# Approximate values from a learned model for materials that may not exist (not calculations)

[ML-DFT (r2SCAN)] monoclinic Ga3ZnRh2Ca2 (space group Cm): ε2^inter(5 eV) = 4.77
[ML-DFT (r2SCAN)] orthorhombic MgLa2Si3 (space group Fmmm): ε2^inter(5 eV) = 9.0
[ML-DFT (r2SCAN)] Sc3Ni4Ga2 (space group C2/m): ε2^inter(5 eV) = 7.32
[ML-DFT (r2SCAN)] HfTiSi2Ni2 (space group I-4m2): ε2^inter(5 eV) = 10.2